* monoclinic K₂CaCeO₄ (space group P2/m), Ceᵢ center: ML-DD-RSH-CAM (remark: further charges may be stable) transition level above valence band (+1/0) 5.07 eV
* orthorhombic SrAlGaO₄ (space group P2₁2₁2₁), V_Al center: ML-r2SCAN with HSE06 band edges (remark: further charges may be stable) transition level above valence band (+1/0) 1.88 eV
* monoclinic Ba₃ScGa₅C₃N₁₂ (space group C2/m), Gaᵢ center: ML-DD-RSH-CAM (remark: further charges may be stable) transition level above valence band (+1/0) 3.40 eV
* rhombohedral YAlO₃ (yttrium orthoaluminate) (space group R3c), Oᵢ center: ML-hybrid DFT (HSE06) (remark: further charges may be stable) transition level above valence band (+1/0) 0.75 eV